Surrogate-model predictions

* monoclinic zirconia, La_Zr-Mo_Zr complex: ML-estimated HSE06 binding energy (La_Zr′ + Mo_Zr′ -> (La_Zr–Mo_Zr)′′, energy cost of separating the pair) -0.03 eV
* cubic Sc2O3 in Ia-3, Al on Sc's site next to Zn on Sc's site: ML-estimated HSE06 binding energy (Al_Sc• + Zn_Sc• -> (Al_Sc–Zn_Sc)••, energy cost of separating the pair) 0.41 eV
* w-aluminum nitride, Fe_Al-Fe_Al complex: ML-predicted HSE06 binding energy (neutral pair from neutral constituents, energy cost of separating the pair) 0.2 eV
* molybdenite (molybdenum disulfide) in P63/mmc, Y_Mo-N_i complex: ML-HSE06 binding energy (Y_Mo′′ + N_i× -> (Y_Mo–N_i)′′, energy cost of separating the pair) 0.57 eV
* zincblende zinc selenide in F-43m, Sc_Zn-Ti_Zn complex: estimated HSE06 (remark: shallow levels aren't counted) (2+/+) double donor level above the valence band 1.22 eV
* ordered crystalline IGZO, W_i migration, charge state +3: estimated r2SCAN migration barrier 1.23 eV
* hexagonal lanthanum oxide, As_O-N_O complex: ML-predicted HSE06 (remark: shallow levels aren't counted) (4+/2+) transition level above the valence band 2.15 eV
* wurtzite ZnO in P63mc, P on O's site next to S on O's site: ML-HSE06 binding energy (P_O′ + S_O× -> (P_O–S_O)′, energy cost of separating the pair) 0.02 eV
* beta-Si3N4 in P63/m, Ba on Si's site next to a vacancy of N: ML-predicted HSE06 (remark: shallow levels aren't counted) (2-/3-) triple acceptor level above the valence band 4.69 eV
* sphalerite (zinc sulfide), Cl_i-K_i complex: ML-HSE06 binding energy (Cl_i′ + K_i• -> (Cl_i–K_i)×, energy cost of separating the pair) 0.78 eV
* zincblende zinc telluride, Zn-vacancy-assisted migration of Zn-site La, charge state -1: ML-estimated r2SCAN migration barrier 1.63 eV
* 4H-silicon carbide, C-vacancy-assisted migration of C-site N, charge state 0: surrogate r2SCAN migration barrier 3.77 eV
* zincblende indium phosphide in F-43m, Ge_In-Li_In complex: surrogate HSE06 binding energy (Ge_In• + Li_In′ -> (Ge_In–Li_In)×, energy cost of separating the pair) 0.41 eV
* zinc-blende CdTe in F-43m, Na on Cd's site next to Ti on Cd's site: ML-HSE06 binding energy (Na_Cd′ + Ti_Cd•• -> (Na_Cd–Ti_Cd)•, energy cost of separating the pair) 0.61 eV
* hexagonal boron nitride, P_B-Sr_B complex: ML-HSE06 binding energy (P_B• + Sr_B′ -> (P_B–Sr_B)×, energy cost of separating the pair) 1.86 eV
* monoclinic hafnium oxide, Br_O-Cu_i complex: ML-estimated HSE06 (remark: shallow levels aren't counted) (5+/4+) transition level above the valence band 0.23 eV